These calculated values have been blurred a little, so none is exact

We ran approximate HSE06 on Sn occupying one Hf site in the first coordination shell of Lu at a site normally held by Hf in monoclinic HfO2 [P21/c] and found that its fixed-charge binding energy (q = +1) is -0.04 eV.